Machine-learning estimates, not calculations

ML-hybrid DFT (HSE06) predicts that Br migration by the interstitial mechanism in GaP (F-43m) (zinc-blende, charge +1) has a migration barrier of 1.33 eV.